SnIr15Y4 (P4/mmm, no. 123) | ML-DFT-r2SCAN | ρλ along the most favorable axis 9.9 ×10⁻¹⁶ Ω m²
HgCdKCl5 (C2/c, no. 15) | ML-r2SCAN+rVV10 | m*_h,∥c 2.80 m0
ZnRb2I4 (P21/m, no. 11) | ML-r2SCAN+rVV10 | electron effective mass for density of states calculations 0.46 m0
Au7AgBa2 (P-4m2, no. 115) | ML-DFT-r2SCAN | σ_abs/V for a small spherical nanoparticle in water at λ = 400–700 nm 26.1 μm²/μm³
NiHf4Si (P4/mcc, no. 124) | ML-DFT-r2SCAN | width of the hyperbolic frequency range 0.000 eV
Pd4RuTa5 (P4/mmm, no. 123) | ML-DFT-r2SCAN | formation energy per atom including spin-orbit coupling -0.29 eV per atom
MnLi3Na3Br8 (R-3m, no. 166) | ML-r2SCAN+U+rVV10 | energy separation to the next conduction band of the same spin 0.05 eV
Pb7SBr12 (R-3) | ML-r2SCAN shifted to the HSE06 gap + spin-orbit coupling | refractive index at 589 nm for light polarized along c 2.60
PbPuK2Te4 (P2/m, no. 10) | ML-r2SCAN+rVV10 | spacing between the uppermost valence band and the next one of like spin 0.166 eV
Au7OsAg3InMg4 (P-43m, no. 215) | ML-DFT-r2SCAN | Poisson ratio (ν) 0.385
C8H7BrO2 (P21) | ML-r2SCAN+rVV10 | energy separation to the next conduction band 0.01 eV
Mo5SiP2 (Immm, no. 71) | ML-r2SCAN+rVV10 | density of states at the Fermi level 0.558 per eV per atom